Q: What does ML-RPBE give for the (10-10) V1 Zr2 surface (R-3m, rhombohedral)?
A: The adsorption energy of O by RPBE is -3.08 eV.

Q: What does ML-r²SCAN+rVV10 give for Rb3Ac2PuTe6 (C2/m)?
A: The hole mass is 2.45 m_e.

Task: estimate the ML-r²SCAN with HSE06 band edges result for the Nb₃In–Si (110) interface, with Cl segregated at the interface (remark: this method failed a lab check).
Answer: electron barrier 0.32 eV

Task: estimate the ML-r²SCAN+rVV10 result for C₁₈H₁₇ClS₄ (P-1, triclinic).
Answer: mean electron mass 5.0 electron masses

Q: What does ML-r²SCAN+rVV10 give for a dilute Ga solute in Zn (P63/mmc)?
A: The heat of solution from its element is 0.21 eV.

Q: What does ML-r2SCAN meta-GGA give for Nb on CdZnTe2(001)?
A: The interface energy is 0.56 J/m².

Task: estimate the ML-r2SCAN meta-GGA result for Cu2 Ga4 Nb3 (C2/m, monoclinic).
Answer: predicted band gap 0.00 eV

Task: estimate the ML-HSE06 + spin-orbit coupling result for In0.875Ga0.125As/AlSb on InP(110) (remark: this method failed a lab check).
Answer: electron barrier from the first layer into the second 0.83 eV

Task: estimate the ML-r²SCAN+rVV10 result for the (132) Cd8 N16 Ti1 W7 surface (Imm2, orthorhombic).
Answer: work function 4.23 eV

Q: What does ML-r2SCAN meta-GGA give for a crystalline TiPtN₂/a-ZrO₂ stack (remark: a learned potential made the glass; this method failed a lab check)?
A: The effective work function is 4.07 eV.

Q: What does ML-r²SCAN with HSE06 band edges give for the V_O defect in ordered Mg₀.₂Zn₀.₈O (I4/m, tetragonal) (remark: further charges may be stable)?
A: The transition level above valence band (+1/0) is 2.38 eV.

Task: estimate the ML-r2SCAN meta-GGA result for Ag12 K2 Se13 Si3 Sr3 Te3 (P-1, triclinic).
Answer: mean lattice thermal conductivity with one isotope of each element at 300 K by the Boltzmann equation in r2SCAN 0.255 W/(m K)

Q: What does ML-r²SCAN+rVV10 give for amorphous Si88Sn12 oxide (remark: a learned potential made the glass)?
A: The Young's modulus is 67 GPa.

Q: What does ML-r²SCAN with hybrid band edges give for amorphous Lu0.6Nb0.4O1.9 on 4H-SiC (remark: a learned potential made the glass; this method failed a lab check)?
A: The electron barrier is -0.13 eV.

Task: estimate the ML-r2SCAN meta-GGA result for Be2 Mg1 O8 P2 (R3, rhombohedral).
Answer: electronic permittivity 2.46

Q: What does ML-DD-RSH-CAM give for the O_As defect in As2 Y1 (P2₁/c, monoclinic) (remark: further charges may be stable)?
A: The transition level above valence band (0/-1) is 0.00 eV.

Task: estimate the ML-r2SCAN meta-GGA result for the (001) Cr1 Ga4 Ge7 Mn39 surface (P-1, triclinic).
Answer: work function 4.15 eV

Q: What does ML-r2SCAN meta-GGA give for NaV2Ga4AgO12 (P-1)?
A: The electronic permittivity by r2SCAN is 3.75.

Task: estimate the ML-r2SCAN meta-GGA result for the (101) F3 In1 surface (Pnma, orthorhombic) (from the bulk band edges).
Answer: ionization potential 10.89 eV

Q: What does ML-r²SCAN+rVV10 give for Al2 O6 Sc1 Y1 (Pna2₁, orthorhombic)?
A: The static permittivity is 15.1.

Q: What does ML-HSE06 with spin-orbit coupling where it matters, averaged at 300 K give for S4 Si1 W1 (P-6m2, hexagonal) (carriers: holes)?
A: The mean hole mass in HSE06 is 0.80 mₑ.

Task: estimate the ML-r²SCAN+rVV10 result for Pm-3n W(100) on P-4m2 AlGaAs2(100) [zincblende (110)] (remark: this method failed a lab check).
Answer: work of separation 2.99 J/m²

Task: estimate the ML-r²SCAN+rVV10 result for a Pd (001) coating on Ni₂Si (210) (remark: this method failed a lab check).
Answer: work of separation 4.04 J/m²

Task: estimate the ML-r²SCAN+rVV10 result for C₃H₁₀Cl₂N₂O₄ (P-1, triclinic).
Answer: mean electron mass 3.7 electron masses

Task: estimate the ML-r2SCAN meta-GGA result for NaWSbO6 (P312).
Answer: energy of formation -1.96 eV per atom

Task: estimate the ML-r2SCAN meta-GGA result for the (10-17) surface of Ti2Ir5CuB2 (R3m).
Answer: adsorption energy of H by r2SCAN -0.93 eV

Task: estimate the ML-HSE06 + spin-orbit coupling result for the InAsP (P fraction 0.5625)–Zn₀.₁₂₅Mg₀.₈₇₅S₀.₉₃₇₅Te₀.₀₆₂₅ heterointerface on a (001) In₀.₈₇₅Al₀.₁₂₅As substrate (remark: this method failed a lab check).
Answer: hole barrier from the first layer into the second 1.13 eV

Q: What does ML-r2SCAN meta-GGA give for Ba1 Cu1 Ge2 (R-3m, rhombohedral)?
A: The energy of formation is -0.40 eV per atom.

Q: What does ML-r²SCAN+rVV10 give for Ga1 Li1 Se2 (Pmc2₁, orthorhombic)?
A: The bulk modulus is 42.0 GPa.

Q: What does ML-r²SCAN+rVV10 give for Ni1 S4 Se3 Y8 (R-3m, rhombohedral)?
A: The plasma frequency is 2.53 eV.

Task: estimate the ML-r2SCAN meta-GGA result for Si and Os on each other's sites in LiVOsSi (F-43m) (charge: 0).
Answer: energy to exchange two nearby atoms 1.98 eV

Task: estimate the ML-r2SCAN meta-GGA result for amorphous Ge52Si21Se27 (remark: a learned potential made the glass).
Answer: static dielectric constant 17.1